Estimated by a model fitted to DFT

cubic ScAl$_3$(100) covered by cubic ScPd$_3$(110) | estimated r2SCAN+rVV10 | separation work: 4.3 J/m^2
orthorhombic GeAsSe(001) covered by cubic PbTe(100) | estimated r2SCAN+rVV10 | separation work: 0.3 J/m^2